Estimates, from a fitted model

ML-estimated band gap [eV]:
Eu2Tl5I4Br5 is 2.29
CsSmMn2CdS7 is 1.69
AsGaS₃ is 2.50
Sm₃Zn₃P₅Pb₂O₁₀ is 1.89
MnMgS2 is 3.15
CuGa0.2Al0.8O2 is 3.20
Zn₂MoSe₀.₉₉S₀.₀₁O₇ is 4.29
RbNbS₂O₇ is 3.77